# Properties predicted by machine learning for real and hypothetical materials

Crystal; Symmetry; Theory; Remark; Maximum zone-center phonon frequency (no LO-TO splitting) [cm⁻¹]
Rb8Sc6Mn3Te10S6; P-6c2; ML-r2SCAN+rVV10; without LO-TO splitting; 339
CsRbZn2O3; C2/m; ML-r²SCAN; without LO-TO splitting; 595
CoSnTeO6; P42nm; ML-r2SCAN+U; without LO-TO splitting; 774
BaAu2FeSe4; I222; ML-r2SCAN+rVV10; without LO-TO splitting; 274
CaAu2F8; I-4; ML-r²SCAN; without LO-TO splitting; 612
Nb2V4Cd6O21; P21; ML-PBE0; without LO-TO splitting; 973
ZrTi2B4C; R-3m; ML-r²SCAN; without LO-TO splitting; 866
Sr2SnMo2O8; Cmcm; ML-r²SCAN; without LO-TO splitting; 780
TiRuBeSn; F-43m; ML-r²SCAN; without LO-TO splitting; 374
NaHgBiTi3O3F12; Cc; ML-r2SCANh; without LO-TO splitting; 888
Ba3Ir2H12; P-3m1; ML-r²SCAN; without LO-TO splitting; 2126
La2YFe12Bi9O36; I4/mmm; ML-r2SCAN+U; without LO-TO splitting; 719
Mg2SnSe4; Pbam; ML-r²SCAN; without LO-TO splitting; 276
darapskite (Na3(NO3)(SO4)·H2O); -; ML-r2SCAN+rVV10; without LO-TO splitting; 3616
CaGaAsTe; Pca21; ML-r2SCAN+rVV10; without LO-TO splitting; 260
BiO(AsO4); C2/c; ML-r2SCAN+rVV10; without LO-TO splitting; 917
SrHgTe2; Pmn21; ML-r2SCAN+rVV10; without LO-TO splitting; 160
CuGaTiS4; I-4; ML-r2SCANh; without LO-TO splitting; 422
La3IrAs; Cmcm; ML-r²SCAN; without LO-TO splitting; 158
Sr3Nb2ZnGa2O12; C2; ML-r²SCAN; without LO-TO splitting; 827
KZrO2(CO3); Pmn21; ML-r²SCAN; without LO-TO splitting; 1619
CrGe(PO4)2; P21/m; ML-r2SCAN+U; without LO-TO splitting; 1253
Sr2Mg3CdO6; Cc; ML-r²SCAN; without LO-TO splitting; 629
ZnWN2; P63/mmc; ML-r²SCAN; without LO-TO splitting; 755
Sr2CuAlO5; Ima2; ML-r²SCAN; without LO-TO splitting; 774
Zn2SnGeP4; Pmn21; ML-r²SCAN; without LO-TO splitting; 387
SrAgIn4; Pmmm; ML-r²SCAN; without LO-TO splitting; 165
Zr2Ti11C12; Pmn21; ML-r²SCAN; without LO-TO splitting; 767
cubic spinel Zn2SiO4; -; ML-r²SCAN; without LO-TO splitting; 877
BaSr3Cu4Sb4S12; P-4; ML-r²SCAN; without LO-TO splitting; 352
orthorhombic CsClO4; -; ML-r²SCAN; without LO-TO splitting; 1183
CaGe2O5; P-1; ML-r²SCAN; without LO-TO splitting; 871